Learned estimates of DFT results for possibly hypothetical materials (not calculations)

According to ML-r2SCAN meta-GGA, W with Tc in solid solution (650 K) has a grain boundary segregation free energy of -0.62 eV.
At the ML-r2SCAN meta-GGA level, Cd-doped hcp-Co at 900 K shows a grain boundary segregation free energy of -0.58 eV.
At the ML-r2SCAN meta-GGA level, Ca in Cu at 500 K shows a grain boundary segregation free energy of -1.39 eV.
At the ML-r2SCAN meta-GGA level, Pt with Ga in solid solution (550 K) shows a grain boundary segregation free energy of -0.11 eV.
According to ML-r2SCAN meta-GGA, Cu with Ga in solid solution (500 K) has a grain boundary segregation free energy of -0.23 eV.
According to ML-r2SCAN meta-GGA, Pt with Rh in solid solution (750 K) has a grain boundary segregation free energy of 0.06 eV.
According to ML-r2SCAN meta-GGA, C in Ir at 500 K has a grain boundary segregation free energy of -1.23 eV.
At the ML-r2SCAN meta-GGA level, Ti with P in solid solution (850 K) shows a grain boundary segregation free energy of -0.66 eV.
According to ML-r2SCAN meta-GGA, Ca in hcp Co at 700 K has a grain boundary segregation free energy of -1.35 eV.
According to ML-r2SCAN meta-GGA, Ir with Ru in solid solution (600 K) has a grain boundary segregation free energy of -0.07 eV.
According to ML-r2SCAN meta-GGA, Ni with S in solid solution (750 K) has a grain boundary segregation free energy of -1.21 eV.
At the ML-r2SCAN meta-GGA level, Y in Ag at 650 K shows a grain boundary segregation free energy of -0.39 eV.